Calculated results with some random noise added

According to approximate HSE06, a pair made of a Mn-for-Ga substitution and Li in an interstitial position in alpha-GaN has a binding energy (positive if they attract) (Mn_Ga(-1) + Li_i(+1) → Mn_Ga–Li_i(0)) of 0.86 eV.

According to approximate HSE06, a pair made of a Cu-for-Zn substitution and a Sn-for-Zn substitution in zincite (ZnO) has a binding energy (positive if they attract) (between neutral defects) of 0.63 eV.

According to approximate HSE06, a pair made of a Mg-for-Si substitution and a P-for-C substitution in 4H-SiC (P63mc) has a binding energy (positive if they attract) (Mg_Si(0) + P_C(+1) → Mg_Si–P_C(+1)) of 0.04 eV.

According to approximate r2SCAN, Mo migration by the interstitial mechanism in Ge (Fd-3m) (diamond-cubic, charge 0) (remark: At the highest saddle the closed shell isn't the lowest electronic state; If the spin changes on the way, to 2 unpaired electrons, the barrier in r2SCAN in the smaller cell could be as low as 0.80 eV; If the spin changes on the way, to 4 unpaired electrons, the barrier in r2SCAN could be as low as 0.80 eV; If the spin changes on the way, to 4 unpaired electrons, the barrier in HSE06 could be as low as 0.87 eV) has a migration barrier (in all three dimensions) of 1.07 eV.

At the approximate HSE06 level, a pair made of an Al-for-Zr substitution and a Mg-for-Zr substitution in baddeleyite (ZrO2) (remark: the host may rearrange around Al_Zr–Mg_Zr(+2); the host may rearrange around Al_Zr–Mg_Zr(+1)) shows a transition level above valence band (+2/+1) of 0.73 eV.

According to approximate HSE06, a pair made of a Sn-for-Ge substitution and F in an interstitial position in zinc-blende Si0.5Ge0.5 (F-43m) (alloy in an ordered configuration) (remark: Sn_Ge(0) can rearrange into a lower defect; F_i(+1) can rearrange into a lower defect; F_i can rearrange into a lower defect) has a binding energy (positive if they attract) (Sn_Ge(0) + F_i(+1) → Sn_Ge–F_i(+1)) of 0.21 eV.

At the approximate HSE06 level, Ge on Ga's site next to S on O's site in β-Ga2O3 (C2/m) shows a binding energy (positive if they attract) (Ge_Ga(+1) + S_O(0) → Ge_Ga–S_O(+1)) of -0.07 eV.

According to approximate HSE06, a pair made of an In-for-Hf substitution and a Mg-for-Hf substitution in monoclinic HfO2 (P21/c) (remark: the host may rearrange around In_Hf–Mg_Hf(0)) has a transition level above valence band (0/-1) of 0.89 eV.